Surrogate-model predictions

Formula, Theory, Remark, Result
Al (111)–X2 oxyorthosilicate-structured Y₂SiO₅ (1̄11) interface, estimated r2SCAN+rVV10, this method failed a lab check: a work of adhesion's change between two substrates, separation work 1.15 J m⁻²
P21/m MoTe2(001) on C2/c ZnSiO3(110), estimated r2SCAN+rVV10, this method failed a lab check: work of separation, ideal work of separation (W_sep) 0.35 J m⁻²
WS₂ (0001) on Sr₂B₂O₅ (001), estimated r2SCAN+rVV10, -, ideal work of separation (W_sep) 0.39 J m⁻²
NbP (101) on Pb₃O₄ (100), estimated r2SCAN+rVV10, this method failed a lab check: work of separation, ideal work of separation (W_sep) 2.79 J m⁻²
β-W (110) on NiMnSb (110), estimated r2SCAN+rVV10, -, ideal work of separation (W_sep) 3.77 J m⁻²
Ga (001) on CoSi₂ (111), estimated r2SCAN+rVV10, -, ideal work of separation (W_sep) 2.02 J m⁻²
Pbca HfO2(010) on P21/m HfS3(001), estimated r2SCAN+rVV10, -, ideal work of separation (W_sep) 0.28 J m⁻²
MnPd (110) on Ti₆Ge₅ (011), estimated r2SCAN+rVV10, -, ideal work of separation (W_sep) 2.95 J m⁻²
TbAs (100) on fcc Co (111), estimated r2SCAN+rVV10, -, ideal work of separation (W_sep) 2.45 J m⁻²
Ir(111) on Si-ended Ti3SiC2(0001) (312 MAX structure), estimated r2SCAN+rVV10, "this method has passed no lab check, and failed one on pairs that react", separation work 4.93 J m⁻²
Pm-3m ZrIr3(100) on I213 Hg3S2Cl2(100), estimated r2SCAN+rVV10, this method failed a lab check: work of separation, ideal work of separation (W_sep) 3.05 J m⁻²
RuO₂ (100) on Nb₅B₆ (010), estimated r2SCAN+rVV10, -, ideal work of separation (W_sep) 4.99 J m⁻²